A fitted model's guesses for materials that may not exist

crystal, space group, method, highest polar LO phonon frequency [cm-1]
NbSn2O8, Cm, ML-r²SCAN+U and HSE06, 1109
ordered LaAgTe1.5Se0.5, Cm, ML-r²SCAN and r²SCAN+rVV10, 188
CsDyMo2O8, P2/c, ML-DFT-r2SCAN, 967
HBC4N4, P-43m, ML-DFT-r2SCAN, 2837
SiSnTe2Se2, R3c, ML-r²SCAN+rVV10 and r²SCAN, 429
Ba4TaMnV2S12, P-1, ML-r²SCAN+rVV10 and r²SCAN, 450
RaSe, F-43m, ML-r²SCAN+rVV10 and r²SCAN, 150
RaIrF6, R-3, ML-r²SCAN and HSE06, 632
ZnGaInTe4, I-4, ML-r²SCAN and r²SCAN+rVV10, 217
Cu2ZnSiSe2S2, C2, ML-DFT-r2SCAN, 503
CsSc5S8, C2/m, ML-r²SCAN and HSE06, 414
Ba2BiNbO6, C2/m, ML-DFT-r2SCAN, 683
Mn3Hf2O8, C2/m, ML-r²SCAN+U and HSE06, 760
SmTa7O19, P-6c2, ML-DFT-r2SCAN, 957
AgZnGaSe3, C2/m, ML-r²SCAN+rVV10 and r²SCAN, 284
Ba2Sr3ScAg5Se3O6, Cm, ML-DFT-r2SCAN, 613
BaPbGeO5, C2/c, ML-DFT-r2SCAN, 781
copper(II) gallate, P4_2/nmc, ML-DFT-r2SCAN, 715
LGSe, I-42d, ML-r²SCAN and r²SCAN+rVV10, 383
Mg3Mo7O24, Pc, ML-r²SCAN+U and HSE06, 1050
thulium orthochromite, Pm-3m, ML-r²SCAN+U and HSE06, 767
BiIr2SbS2, P1, ML-DFT-r2SCAN, 356
Na2NbIO7, Imma, ML-DFT-r2SCAN, 902
cesium manganese fluoride, P4/mbm, ML-r²SCAN+U and HSE06, 453